- tetragonal zinc beryllium oxide (Zn4BeO5) (I-4, #82), (1 2 1) surface plane: ML-r2SCAN valence band maximum below the vacuum level 6.25 eV
- orthorhombic NaYSi4N6 (Imm2, #44), (1 0 0) surface plane: ML-r2SCAN valence band maximum below the vacuum level 4.71 eV
- Mg3In2WO9 (P-3m1), (10-12) surface: ML-r2SCAN valence band maximum below the vacuum level 6.63 eV
- Li3TaS4 (P-43m), (100) surface: ML-r2SCAN+rVV10 valence band maximum below the vacuum level 5.27 eV
- tetragonal Na2NbPN4 (I-4, #82), (1 0 0) surface plane: ML-PBEsol valence band maximum below the vacuum level 4.27 eV
- monoclinic bismuth aluminum sulfide (BiAlS) (C2/m, #12), (1 0 0) surface plane: ML-r2SCAN+rVV10 valence band maximum below the vacuum level 4.76 eV
- cubic Ra2GdTaAlPO10 (Fm-3m, #225), (1 1 1) surface plane: ML-r2SCAN valence band maximum below the vacuum level 4.52 eV
- BiAuSe3 (Pbcm), (010) surface: ML-r2SCAN valence band maximum below the vacuum level 5.38 eV
- TiVO4 (P2/c), (011) surface: ML-r2SCAN valence band maximum below the vacuum level 5.71 eV
- orthorhombic BaLaAgSeS2 (Pnma, #62), (1 1 0) surface plane: ML-r2SCAN valence band maximum below the vacuum level 4.95 eV
- SnPb2I6 (P-31m), (10-10) surface: ML-r2SCAN+rVV10 valence band maximum below the vacuum level 6.02 eV
- HfAl4C4 (I4/m), (130) surface: ML-r2SCAN valence band maximum below the vacuum level 4.36 eV
- rhombohedral Sr6YGa(BO3)6 (R-3, #148), (11-23) surface plane: ML-r2SCAN valence band maximum below the vacuum level 5.33 eV
- tetragonal lithium magnesium indium oxide (LiMg6InO8) (P4/mmm, #123), (0 0 1) surface plane: ML-r2SCAN+rVV10 valence band maximum below the vacuum level 4.87 eV
- tetragonal magnesium copper fluoride (MgCu2F6) (P42/mnm, #136), (1 1 0) surface plane: ML-r2SCAN valence band maximum below the vacuum level 7.32 eV
- orthorhombic vanadium molybdenum oxide (V2MoO5) (Cmcm, #63), (1 3 1) surface plane: ML-r2SCAN+U valence band maximum below the vacuum level 4.75 eV
- tetragonal radium platinum sulfide (RaPtS2) (I4122, #98), (1 1 1) surface plane: ML-r2SCAN valence band maximum below the vacuum level 4.03 eV
- triclinic actinium praseodymium tungsten nitride (AcPrWN4) (P1, #1), (0 1 1) surface plane: ML-r2SCAN (remark: 4f levels left out) valence band maximum below the vacuum level 3.36 eV
- BeYAl2SiN5 (Cc), (010) surface: ML-r2SCAN valence band maximum below the vacuum level 4.46 eV
- monoclinic potassium scandium tin sulfide (K2Sc2SnS6) (C2/m, #12), (1 1 0) surface plane: ML-r2SCAN+rVV10 valence band maximum below the vacuum level 5.32 eV
- orthorhombic RbBaPS4 (Pnma, #62), (3 1 2) surface plane: ML-r2SCAN valence band maximum below the vacuum level 4.82 eV
- triclinic CdZn2SiAs2S2 (P-1, #2), (0 0 1) surface plane: ML-r2SCAN+rVV10 valence band maximum below the vacuum level 5.42 eV
- orthorhombic NaAlI4 (sodium tetraiodoaluminate) (Pnna, #52), (0 0 1) surface plane: ML-r2SCAN valence band maximum below the vacuum level 6.85 eV
- orthorhombic francium potassium fluoride (Fr3KF4) (Cmmm, #65), (1 1 0) surface plane: ML-r2SCAN valence band maximum below the vacuum level 5.19 eV
- hexagonal CaInSbTe (P63mc, #186), (0001) surface plane: ML-r2SCAN+rVV10 valence band maximum below the vacuum level 5.15 eV
- trigonal CsBiMo2O8 (cesium bismuth molybdate) (P-3m1, #164), (10-12) surface plane: ML-r2SCAN valence band maximum below the vacuum level 7.20 eV
- monoclinic MnCrO4 (manganese chromate) (P2/c, #13), (0 1 0) surface plane: ML-r2SCAN valence band maximum below the vacuum level 6.71 eV
- monoclinic Y(SH)2Cl (P21/m, #11), (0 0 1) surface plane: ML-r2SCAN+rVV10 valence band maximum below the vacuum level 6.56 eV
- tetragonal Rb4OBr2 (I4/mmm, #139), (1 0 3) surface plane: ML-r2SCAN+rVV10 valence band maximum below the vacuum level 2.24 eV
- HfSi2O6 (C2/c), (110) surface: ML-r2SCAN+rVV10 valence band maximum below the vacuum level 7.37 eV
- rhombohedral ZnSiN2 (zinc silicon nitride) (R-3m, #166), (01-12) surface plane: ML-r2SCAN+rVV10 valence band maximum below the vacuum level 4.99 eV
- BiSb3Se6 (P21/m), (100) surface: ML-r2SCAN+rVV10 valence band maximum below the vacuum level 5.10 eV